Estimated by a model fitted to DFT

ML-predicted r²SCAN+rVV10 predicts that Pm-3m ScPd3(110) on Fm-3m Co2MnAl(110) has a work of separation of 3.9 J/m². ML-predicted r²SCAN+rVV10 gives Au(111) on Zr2InN(10-10) a work of separation of 2.4 J/m².